Surrogate-model predictions

Task: estimate the estimated r²SCAN+rVV10 result for Fm-3m Co2MnSi(110) on P42/mnm ZnF2(110) (remark: this method failed a lab check: work of separation).
Answer: work of separation 0.75 J/m²

Q: What does estimated r²SCAN+rVV10 give for the Cu$_{3}$Sn(001)/PbBrF(001) interface (remark: this method failed a lab check: work of separation)?
A: The work of separation is 0.26 J/m².

Task: estimate the estimated r²SCAN+rVV10 result for the SnO$_{2}$(100)/SrS(100) interface.
Answer: work of separation 0.69 J/m²

Task: estimate the estimated r²SCAN+rVV10 result for the Y$_{5}$Ge$_{3}$(10$\bar{1}$0)/LaAsTe(101) interface (remark: this method failed a lab check: work of separation).
Answer: work of separation 1.43 J/m²

Task: estimate the estimated r²SCAN+rVV10 result for Cmcm CaAg(001) on Pm-3m Ni3Ge(110).
Answer: work of separation 2.69 J/m²

Q: What does estimated r²SCAN+rVV10 give for the GeAsSe(001)/KPrO$_{2}$(10$\bar{1}$4) interface?
A: The work of separation is 0.43 J/m².

Q: What does estimated r²SCAN+rVV10 give for the ScRh$_{3}$(110)/LaRu$_{2}$(100) interface?
A: The work of separation is 4.01 J/m².

Q: What does estimated r²SCAN+rVV10 give for the PdHg(101)/Au(100) interface?
A: The work of separation is 2.26 J/m².